# Neural-network predictions for materials that may not exist

Pt$_3$Co$_2$La$_8$ (C2/m, no. 12) by ML-DFT-r2SCAN → bulk modulus divided by modulus of rigidity 2.78
Ba$_7$ScCuGe$_6$Bi$_3$ (Pmmm, no. 47) by ML-r2SCAN+rVV10 → bulk modulus divided by modulus of rigidity 1.73
Fe5Ni2Rh (I4/mmm) by ML-DFT-r2SCAN → bulk modulus divided by modulus of rigidity 2.75
PdIrNb$_2$ (Pbca, no. 61) by ML-DFT-r2SCAN → bulk modulus divided by modulus of rigidity 2.61
MgCd$_4$Se$_5$ (I$\bar{4}$, no. 82) by ML-r2SCAN+rVV10 → bulk modulus divided by modulus of rigidity 3.52
Pd$_3$Ga$_5$Zr (P4/mmm, no. 123) by ML-DFT-r2SCAN → bulk modulus divided by modulus of rigidity 3.07
Ni2Sb2Se5 (Pmm2) by ML-r2SCAN+rVV10 → bulk modulus divided by modulus of rigidity 2.00
VPdSi (Pnma) by ML-DFT-r2SCAN → bulk modulus divided by modulus of rigidity 1.98